Surrogate-model predictions for known or invented materials (not simulated directly).

When monoclinic C$_{24}$H$_{16}$Mo$_{3}$N$_{4}$O$_{9}$ (space group No. 5) is calculated with ML-r2SCAN+rVV10 shifted to the HSE06 gap, the direct absorption onset at α = 1 μm⁻¹ is 3.55 eV.
We ran ML-r2SCAN shifted to the HSE06 gap on KSbBrF3 (space group P-1) and found that its direct absorption onset at α = 1 μm⁻¹ is 4.97 eV.
When K3Pt10Si5 (space group R32) is calculated with ML-r²SCAN, the absorption cross section per unit volume of a small sphere in water from 700 to 1350 nm is 6.05 μm²/μm³.
When Ag3SbTe2S2 (space group C2) is calculated with ML-r2SCAN+rVV10, the energy offset between the first and second valence bands is 0.119 eV.
When I-42d CuGaSe2(101) on Fm-3m RbF(100), fit 2 is calculated with ML-r2SCAN+rVV10 with HSE06 band edges, the conduction band offset (CuGaSe$_{2}$ relative to RbF) is -3.51 eV.
When orthorhombic HfCuY$_{2}$O$_{6}$ (space group No. 60) is calculated with ML-r2SCAN+U, the electron polaron effective mass is 4.7 m₀.
When tetragonal Sr$_{2}$SbO$_{3}$Cl (space group No. 129) (at 300 kelvin) is calculated with ML-r²SCAN, the lattice contribution to the thermal conductivity is 2.47 W/m-K.
When tetragonal NiPrO$_{4}$ (space group No. 141) is calculated with ML-HSE (remark: 4f moments left out), the site magnetic moment (max.) is 1.35 Bohr magnetons.
When orthorhombic Pd$_{6}$Ga$_{3}$In$_{28}$Zn$_{2}$Mg$_{8}$ (space group No. 67) is calculated with ML-r²SCAN, the reflectance at a wavelength of 633 nm is 78.2 %.
When rhombohedral AlCdAsS (space group No. 160) is calculated with ML-r2SCAN+rVV10, the in-plane electron effective mass m*$_{ab}$ is 0.161 m₀.
We ran ML-r²SCAN on La9Sb5O5 (space group P4/n) and found that its electronic DOS at the Fermi energy is 0.328 per eV per atom.
When trigonal Ru$_{2}$Zr$_{2}$O$_{7}$ (space group No. 152) is calculated with ML-r2SCAN+U shifted to the HSE06 gap, the direct absorption onset at α = 1 μm⁻¹ is 1.69 eV.